Sm contact to ZnS (001) by ML-r2SCAN → interface energy E_int -3.97 J/m^2
amorphous Ni53Ti26Nb13Zr8 by ML-r2SCAN (remark: a learned potential made the glass) → mass density ρm 7.47 g/cc
AgZnGaS3 (C2221), (310) surface by ML-r2SCAN → E_surf 0.49 J/m^2
amorphous Hf66Ge20La14 oxide by ML-r2SCAN with HSE06's shift (remark: a learned potential made the glass; this method failed a lab check) → predicted Tauc-plot optical bandgap 5.40 eV